Estimates, from a fitted model

For each compound: ML-estimated melting point [kelvin]; ML-estimated thermal conductivity [W/mK]
Fe4GeSe8 [I-4m2]: 1100 2.00
MnTlBr3: 740 0.56
Ni0.93S0.8Se0.2: 1300 10.0
Sr5As3: 1700 1.32
BeGe: 1000 36.2
TeBr4: 450 0.54
NbO4: 710 3.24
CuTl3I5: 600 0.338